Surrogate-model predictions

compound & symmetry & case & method & remark & result \\
\hline
monoclinic HfO2 & - & first-neighbour pair formed by one Sr atom in place of a host Hf atom and Si on the O sublattice & surrogate HSE06 & shallow levels aren't counted & ε(0/-1) measured down from the conduction band edge 2.26 eV \\
4H-SiC & P63mc & Sc on C's site next to vanadium (V, which isn't a vacancy) on Si's site & estimated hybrid DFT (HSE06) & - & pairing energy for Sc_{C}⁺ + vanadium_{Si}⁺ → (Sc_{C}–vanadium_{Si})²⁺ (isolated defects minus complex) 1.15 eV \\